Estimated by a model fitted to DFT

## low quartz (SiO2), complex formed by a beryllium substitutional on silicon and an interstitial fluorine atom (Be_Si–F_i)
ML-predicted HSE results
remark: shallow levels aren't counted
E(0/−) - E_VBM: 1.62 eV

## zinc blende SiC, complex formed by an aluminum substitutional on silicon and a strontium substitutional on silicon (Al_Si–Sr_Si)
surrogate HSE results
remark: shallow levels aren't counted
E(+/0) - E_VBM: 0.33 eV

## wurtzite GaN (space group P63mc), In on Ga's site next to Sr on Ga's site
surrogate HSE results
remark: shallow levels aren't counted
E(0/−) - E_VBM: 0.69 eV

## HfZrO4 (space group Pc), Cd on Hf's site next to Re on Hf's site, an ordered alloy
estimated HSE results
remark: shallow levels aren't counted
E(0/−) - E_VBM: 3.05 eV

## sapphire (Al2O3), complex formed by a lithium substitutional on aluminum and an interstitial iron atom (Li_Al–Fe_i)
ML-estimated HSE results
remark: shallow levels aren't counted
E(−/2−) - E_VBM: 6.11 eV

## monoclinic HfO2 (space group P21/c, #14), complex formed by a niobium substitutional on hafnium and an interstitial cobalt atom (Nb_Hf–Co_i)
ML-predicted HSE results
remark: shallow levels aren't counted
E(−/2−) - E_VBM: 5.27 eV

## β-Ga2O3 (space group C2/m), P on Ga's site next to a vacancy of Ga
ML-estimated HSE results
remark: shallow levels aren't counted
E(+/0) - E_VBM: 1.38 eV

## anatase TiO2, complex formed by an aluminum substitutional on titanium and a molybdenum substitutional on titanium (Al_Ti–Mo_Ti)
ML-HSE results
remark: shallow levels aren't counted
E(0/−) - E_VBM: 3.48 eV

## baddeleyite (ZrO2), complex formed by a cadmium substitutional on zirconium and a tantalum substitutional on zirconium (Cd_Zr–Ta_Zr)
surrogate HSE results
remark: shallow levels aren't counted
E(0/−) - E_VBM: 0.99 eV

## 2H-AlN, complex formed by a calcium substitutional on aluminum and a tungsten substitutional on aluminum (Ca_Al–W_Al)
surrogate HSE results
remark: shallow levels aren't counted
E(−/2−) - E_VBM: 5.36 eV

## C (space group Fd-3m), interstitial C next to interstitial Mn
surrogate HSE results
remark: shallow levels aren't counted
E(0/−) - E_VBM: 4.21 eV

## diamond cubic Si, complex formed by an interstitial cobalt atom and an interstitial lithium atom (Co_i–Li_i)
ML-estimated HSE results
remark: shallow levels aren't counted
E(2+/+) - E_VBM: 0.68 eV

## 2H-WS2, complex formed by a silicon substitutional on tungsten and an interstitial manganese atom (Si_W–Mn_i)
ML-HSE results
remark: shallow levels aren't counted
E(+/0) - E_VBM: 0.07 eV

## α-quartz GeO2, complex formed by a carbon substitutional on oxygen and a carbon substitutional on oxygen (C_O–C_O)
ML-HSE results
remark: shallow levels aren't counted
E(+/0) - E_VBM: 2.82 eV

## h-BN, Cu on B's site next to Hf on B's site
estimated HSE results
remark: shallow levels aren't counted
E(+/0) - E_VBM: 1.07 eV